These calculated values have been blurred a little, so none is exact

formula; space group; case; method; remark; result
B4 zinc oxide; -; Li interstitial next to Ag replacing Zn; approximate HSE06; -; Eb (energy cost of separating the pair) for (Ag_Zn–Li_i)⁺ from Ag_Zn⁰ + Li_i⁺ 0.19 eV
zinc blende gallium phosphide; -; Te replacing P next to Te replacing P; approximate HSE06; the host may rearrange around Te_P–Te_P(0); trap depth Ec − Et (2+/0) -0.04 eV
zinc blende gallium arsenide; -; Zn replacing Ga next to Si replacing As; approximate HSE06; -; trap level Et − Ev (0/−) -0.54 eV
beta-gallium(III) oxide; -; Si replacing Ga next to C replacing O; approximate HSE06; -; trap level Et − Ev (0/−) 3.74 eV
ZnTe; F-43m; Al migration by the interstitial mechanism, zinc-blende, charge +1; approximate HSE06; -; migration energy (Em) for three-dimensional transport 1.14 eV
tungsten disulfide (WS2); P6_3/mmc; migration of the N_S–V_S pair, bulk 2H, q = +1; approximate r2SCAN; -; energy barrier for migration within the (0 0 1) plane 3.55 eV
rhombohedral LaAlO3; R-3c; Mg on Al's site; approximate HSE06; -; trap level Et − Ev (0/−) 0.14 eV
boron arsenide (BAs); F-43m; migration of the Ge_B–V_B pair, zinc-blende, q = -2; approximate r2SCAN; -; migration energy (Em) for three-dimensional transport 3.82 eV